Estimates, from a fitted model

ML-estimated Young's modulus [GPa]
LiLa$_{2}$Sn$_{2}$Ga$_{4}$: 80
Zr$_{0.89}$Nb$_{0.11}$C: 416
W$_{0.95}$V$_{0.05}$As$_{2}$: 236
Os$_{2}$Ti$_{2}$N$_{3}$: 345
Ti3Al0.95Mn0.05C: 231
Al$_{0.8}$Co$_{5.688}$Pd$_{0.632}$W$_{0.88}$: 275
Ti0.17Nb0.79V0.04C0.8N0.2: 453
O3P11H9N3: 23.3
EuGe2: 71
KMnGaO$_{3}$: 78
SiMo$_{5}$C$_{2}$: 342
CdAgInSe3: 38.6
Yb$_{3}$NbO$_{7}$: 197
Hf$_{0.33}$Nb$_{0.67}$B$_{2}$ (space group P6/mmm, No. 191): 547
Ta0.5V0.5C: 495
CaCdC (space group P$\bar{6}$2m, No. 189): 110
B$_{3.04}$Ru$_{0.96}$ (space group Fm$\bar{3}$m, No. 225): 444
La$_{2}$Co$_{13.73}$Ti$_{3.27}$: 126
TiZnSb$_{2}$Pd$_{2}$: 103
Zr$_{1.03}$Ti$_{0.97}$O$_{4}$: 224
Ba$_{0.42}$Ni$_{4}$Sb$_{5.1}$Sn$_{6.9}$: 112
Pd$_{6}$RhV$_{2}$: 221
elemental fluorine (F): 8.9
Sc$_{2}$Zn$_{2}$SiO$_{7}$: 176